Q: What does ML-r²SCAN+U+rVV10 give for a neutral O vacancy in Ni4Nb2O9 (space group Pbcn) (O-rich)?
A: The defect formation enthalpy ΔHf is 5.00 eV.

Task: estimate the ML-r2SCAN result for V(S)^{×} in NiHf3S6 (space group Pnma) (S-rich chemical potentials).
Answer: defect formation enthalpy ΔHf 3.72 eV

Q: What does ML-r2SCAN give for a neutral Re vacancy in ReFe6Si6 (space group P6/mmm) (Re-rich)?
A: The defect formation enthalpy ΔHf is 0.77 eV.

Q: What does ML-r2SCAN give for V(Ni)^{×} in Nb5Ru4Ni4 (space group I4/m) (Ni-rich chemical potentials)?
A: The defect formation enthalpy ΔHf is 1.99 eV.

Q: What does ML-r2SCAN give for V(Cr)^{×} in i-MAX Zr2Cr4Al3C3 (Cr-rich chemical potentials)?
A: The defect formation enthalpy ΔHf is 2.36 eV.

Q: What does ML-r²SCAN+rVV10 give for a neutral Si vacancy in W2Si3 (space group I4/mmm) (Si-rich)?
A: The defect formation enthalpy ΔHf is 2.18 eV.

Q: What does ML-r2SCAN give for V(Rb)^{×} in RbAu3Cu2 (space group P6/mmm) (Rb-rich chemical potentials)?
A: The defect formation enthalpy ΔHf is 1.65 eV.

Q: What does ML-r2SCAN give for V(S)^{×} in Li4Ca4Si2S5 (space group P-3m1) (S-rich chemical potentials)?
A: The defect formation enthalpy ΔHf is 5.23 eV.

Task: estimate the ML-r2SCAN result for V(Ta)^{×} in TiTaPt2 (space group Cmmm) (Ta-rich chemical potentials).
Answer: defect formation enthalpy ΔHf 2.36 eV

Task: estimate the ML-r2SCAN result for V(O)^{×} in Sr6ZnZr(CoO3)6 (space group Pc) (O-rich chemical potentials).
Answer: defect formation enthalpy ΔHf 1.72 eV

Q: What does ML-r2SCAN give for V(W)^{×} in NiPW2S2 (space group P6/m) (W-rich chemical potentials)?
A: The defect formation enthalpy ΔHf is 2.72 eV.

Q: What does ML-r2SCAN give for V(As)^{×} in TiZn2As6 (space group P2) (As-rich chemical potentials)?
A: The defect formation enthalpy ΔHf is 1.58 eV.

Task: estimate the ML-r2SCAN result for V(Mn)^{×} in Mn3CoB4 (space group Pm) (Mn-rich chemical potentials).
Answer: defect formation enthalpy ΔHf 2.02 eV

Q: What does ML-r2SCAN give for V(C)^{×} in Sc3GaC (space group Pm-3m) (C-rich chemical potentials)?
A: The defect formation enthalpy ΔHf is 2.15 eV.

Task: estimate the ML-r²SCAN+rVV10 result for V(Ag)^{×} in YAgS2 (space group P-421m) (Ag-rich chemical potentials).
Answer: defect formation enthalpy ΔHf 0.82 eV

Q: What does ML-PBEsol give for a neutral Pt vacancy in Pt5CdGe (space group P4/mmm) (Pt-rich)?
A: The defect formation enthalpy ΔHf is 0.90 eV.

Q: What does ML-r2SCAN give for V(O)^{×} in C11H12N6O3 (space group Cc) (O-rich chemical potentials)?
A: The defect formation enthalpy ΔHf is 1.60 eV.

Q: What does ML-r2SCAN give for Vac(V)^{×} in Zr2V3Si (space group Cmmm) (V-rich chemical potentials)?
A: The defect formation enthalpy ΔHf is 1.68 eV.

Task: estimate the ML-r2SCAN result for a neutral Ca vacancy in Ca2Pt2In (space group C2/c) (Ca-rich).
Answer: defect formation enthalpy ΔHf 2.76 eV

Task: estimate the ML-r2SCAN result for V(As)^{×} in B7AsP6 (space group C2) (As-rich chemical potentials).
Answer: defect formation enthalpy ΔHf 4.88 eV

Task: estimate the ML-r2SCAN result for V(N)^{×} in SmTaN2 (space group R-3m) (N-rich chemical potentials).
Answer: defect formation enthalpy ΔHf 3.24 eV

Task: estimate the ML-r²SCAN+rVV10 result for V(Rb)^{×} in Pm2RbTe (space group Cmcm) (Rb-rich chemical potentials).
Answer: defect formation enthalpy ΔHf 1.06 eV

Task: estimate the ML-r²SCAN+rVV10 result for V(Pr)^{×} in Pr3OS3 (space group P63/m) (Pr-rich chemical potentials).
Answer: defect formation enthalpy ΔHf 2.65 eV

Q: What does ML-r2SCAN give for V(O)^{×} in NaLi7Zn8P8O32 (space group I-4) (O-rich chemical potentials)?
A: The defect formation enthalpy ΔHf is 4.39 eV.